Output of a DFT surrogate for possibly hypothetical materials:

ML-r2SCAN predicts that RbAl3Cr2O8(OH)6 (R-3m) has a vibrational free energy (1000 K) of -83 meV/atom.
ML-r2SCAN predicts that SrSbF7 (P-1) has a strongest infrared line of 598 cm-1.
ML-r2SCAN gives a neutral Cu vacancy in WCuSi (Pnma) (Cu-rich) a change of net moment of 0.0 μB.
ML-r2SCAN predicts that Ni2YSbO6 (Fm-3m) has a r2SCAN gap without the coupling of 2.9 eV.